Predictions of a model fitted to DFT for possibly hypothetical materials (not first-principles results)

We ran ML-r²SCAN+SOC on TlSO3Cl in R-3m, rhombohedral and found that its spin-splitting energy ΔE (VB) is 0.0 meV. We ran ML-r²SCAN+SOC on CsIF<sub>2</sub> in R-3m and found that its spin-splitting energy ΔE (VB) is 0.0 meV. When Nb<sub>3</sub>PCl<sub>7</sub> in P-3m1 is calculated with ML-r²SCAN+SOC, the spin-splitting energy ΔE (VB) is 0.0 meV. When CaSm<sub>2</sub>O<sub>4</sub> in Fd-3m is calculated with ML-r²SCAN+SOC, the spin-splitting energy ΔE (VB) is 0.0 meV.